# Learned estimates of DFT results

According to ML-r²SCAN, amorphous SiO2/HfO2 with an oxide layer of 50% Ge and 50% Eu (remark: a learned potential made the glass; this method failed a lab check; the HfO2 is largely crystalline) has a Vt shift of -0.262 V.
According to ML-r²SCAN, amorphous SiO₂/HfO₂ with a mixed-oxide dipole layer (50% Po, 50% Y) (remark: a learned potential made the glass; this method failed a lab check; the HfO2 is largely crystalline) has a Vt shift of -0.736 V.
At the ML-r²SCAN level, amorphous SiO2/HfO2 with an oxide layer of 75% W and 25% B (remark: a learned potential made the glass; this method failed a lab check; the HfO2 is largely crystalline) shows a Vt shift of -0.209 V.
At the ML-r²SCAN level, amorphous SiO₂/HfO₂ with a mixed-oxide dipole layer (75% V, 25% Sn) (remark: a learned potential made the glass; this method failed a lab check; the HfO2 is largely crystalline) shows a Vt shift of -0.178 V.
According to ML-r²SCAN, amorphous SiO₂/HfO₂ with a mixed-oxide dipole layer (50% Al, 50% Ra) (remark: a learned potential made the glass; this method failed a lab check; the HfO2 is largely crystalline) has a Vt shift of -0.607 V.
At the ML-r²SCAN level, amorphous SiO₂/HfO₂ with a mixed-oxide dipole layer (75% Li, 25% Ga) (remark: a learned potential made the glass; this method failed a lab check; the HfO2 is largely crystalline) shows a Vt shift of -0.702 V.
At the ML-r²SCAN level, amorphous SiO₂/HfO₂ with a mixed-oxide dipole layer (75% In, 25% Sc) (remark: a learned potential made the glass; this method failed a lab check; the HfO2 is largely crystalline) shows a Vt shift of -0.135 V.
At the ML-r²SCAN level, amorphous SiO₂/HfO₂ with a mixed-oxide dipole layer (75% In, 25% Gd) (remark: a learned potential made the glass; this method failed a lab check; the HfO2 is largely crystalline) shows a Vt shift of -0.222 V.